# Properties predicted by machine learning for real and hypothetical materials (not calculations)

Formula; Symmetry; Case; Method; Remark; Result
monoclinic sodium zirconate (Na2ZrO3); C2/m; neutral O vacancy (V_O), O-rich; ML-r²SCAN; -; E_f 7.0 eV
tetragonal AlNaTe2; I4/mcm; substitutional In impurity at the Na site (In_Na); ML-r2SCAN+rVV10 with HSE06 band edges; further charges may be stable; (0/−) defect level above the top of the valence band 1.8 eV
cubic magnesium selenide (MgSe); Fm-3m; substitutional Zr impurity at the Mg site (Zr_Mg), in the growth that favours it most; ML-r2SCAN with HSE06 band edges; further charges may be stable; formation energy with the Fermi level at midgap -0.5 eV
Sc2SnBTe; P-6m2; (10-12) surface; ML-r²SCAN; -; surface energy per unit area 0.9 J/m2
orthorhombic NiK2Sb2(011) slab; Cmcm; -; ML-r2SCAN+rVV10; -; surface energy per unit area 0.4 J/m2
hexagonal AlInO3; P63/mmc; substitutional Mg impurity at the Al site (Mg_Al); ML-HSE; further charges may be stable; (0/−) defect level above the top of the valence band 0.7 eV
monoclinic MgBaSiS4; P21/m; substitutional Mn impurity at the Ba site (Mn_Ba); ML-DD-RSH-CAM; further charges may be stable; (0/−) defect level above the top of the valence band 3.1 eV
trigonal In6Cs2Ge3Te14; P-3m1; -; ML-GW (G0W0@HSE06); -; predicted bandgap energy 1.7 eV
cubic YMg(110)/orthorhombic Na2S5(001), coincidence cell 3; -; -; ML-r2SCAN+rVV10; this method failed a lab check; work of separation per unit area 4.1 J/m2
rhombohedral Ba3As2O8(01-12) on cubic AlAs(111)B, coincidence cell 2; -; -; ML-r2SCAN+rVV10 with HSE06 band edges; -; E_v(film) - E_v(substrate) -3.4 eV
triclinic C2H7GdO8S(001) slab; P-1; from the bulk band edges; ML-r2SCAN+rVV10; -; ionization potential 7.3 eV
W0.51Ge0.25Ta0.24O2.63 glass; -; -; ML-r2SCAN with HSE06's shift; "a learned potential made the glass; this method failed a lab check"; predicted Tauc optical gap 4.2 eV
rhombohedral TlAlB2O6; R-3; -; ML-r²SCAN; -; predicted bandgap energy 2.8 eV
amorphous Be0.7Si0.3O1.3 gate dielectric on 4H-SiC; -; -; ML-r2SCAN with hybrid band edges; "a learned potential made the glass; this method failed a lab check"; conduction-band offset ΔE_c (insulator relative to the semiconductor) 2.3 eV
As21Ga12Ge12S31Te24 glass; -; -; ML-HSE; a learned potential made the glass; predicted band gap excluding tail states 1.8 eV
amorphous In67Ga23Al10 oxide; -; -; ML-r2SCAN+rVV10; a learned potential made the glass; density ρ 6.2 g cm⁻³